Estimates from a network trained on simulations for possibly hypothetical materials (not simulated directly).

HfMoAu in P4/nmm, (001) surface | an ML model of the study of adsorption in HSE06 (starting from r2SCAN's structures) | CO adsorption energy (HSE06) -1.0 eV
(210) ZrPdBi surface in Pnma, #62 | an ML model of the study of adsorption in HSE06 (starting from r2SCAN's structures) | OH adsorption energy (HSE06) -1.4 eV
ThAu2Ga2 in P4/nmm, (100) surface | an ML model of the study of adsorption in HSE06 (starting from r2SCAN's structures) | E_ads(F) from HSE06 -2.0 eV
(11-20) Ni2Ta9S6 surface in P-62m, #189 | ML-r2SCAN meta-GGA | E_ads(N) from r2SCAN -2.0 eV
(112) Ti2Co2In surface in Immm, #71 | ML-r2SCAN meta-GGA | r²SCAN adsorption energy of OH -1.8 eV
(101) CaYIrGe surface in Pnma, #62 | an ML model of the study of adsorption in HSE06 (starting from r2SCAN's structures) | CO adsorption energy (HSE06) -2.4 eV
(311) Li2BeCl4 surface in Fddd, #70 | ML-BEEF-vdW, on RPBE's structures | E_ads(H) from BEEF-vdW 1.8 eV
(001) CeIrIn5 surface in P4/mmm, #123 | an ML model of the study of adsorption in HSE06+D4 (starting from r2SCAN's structures) | HSE06-D4 E_ad of H -0.3 eV
(0001) Sc2MnRh3 surface in P6_3/mmc, #194 | ML-r2SCAN meta-GGA | E_ads(H) from r2SCAN -0.8 eV
(11-20) Ca3ScGaO6 surface in R3m, #160 | ML-r2SCAN meta-GGA | r²SCAN adsorption energy of H2O -1.2 eV
(0001) Cs2TiW3O12 surface in R-3m, #166 | an ML model of the study of adsorption in HSE06 (starting from r2SCAN's structures) | OH adsorption energy (HSE06) 1.7 eV
Zr2MgAu in P4/mmm, (001) surface | ML-RPBE | DFT-RPBE adsorption energy E_ads of O -2.7 eV
Hf3Cu3Sn7Rh3W6 in P-42m, (001) surface | ML-RPBE | DFT-RPBE adsorption energy E_ads of H -0.4 eV
(100) Cu2BeGeSe4 surface in I-4, #82 | ML-r2SCAN meta-GGA | E_ads(H) from r2SCAN -0.2 eV
HfZrSi2 in P21/m, (001) surface | ML-RPBE | DFT-RPBE adsorption energy E_ads of H -0.2 eV
Ta3Pd in P63/mmc, (21-30) surface | ML-RPBE | DFT-RPBE adsorption energy E_ads of N -2.4 eV